Calculated results with some random noise added

The +1 state of mobile interstitial Ag in LiTaO3 in R3c (rhombohedral) was studied in approximate r2SCAN, where its migration barrier (in all three dimensions) equals 1.27 eV.

Interstitial S atoms in charge state -2 in LaAlO3 in R-3c (rhombohedral) was studied in approximate r2SCAN, where its migration barrier (in all three dimensions) equals 1.73 eV.